# Learned estimates of DFT results for possibly hypothetical materials

Calculations on SrFe₅Te₃ (#63) with ML-DFT-r2SCAN yield a highest plasma frequency of 2.50 eV.
Calculations on YTiAlSi₂ (#119) with ML-DFT-r2SCAN yield a highest plasma frequency of 2.99 eV.
With ML-DFT-r2SCAN, we obtain for CAu₂Zn₅ (#139) a highest plasma frequency of 6.76 eV.
Calculations on IrTi5S8 (C2/m) with ML-DFT-r2SCAN yield a highest plasma frequency of 2.48 eV.
Calculations on Hf4PdZn3 (Pmmm) with ML-DFT-r2SCAN yield a highest plasma frequency of 3.49 eV.
With ML-DFT-r2SCAN, we obtain for Ca2ZnAl5 (Cmcm) a highest plasma frequency of 4.04 eV.
With ML-DFT-r2SCAN, we obtain for LaPtAu₄ (#123) a highest plasma frequency of 5.06 eV.
With ML-DFT-r2SCAN, we obtain for Ti₂PtO (#139) a highest plasma frequency of 4.65 eV.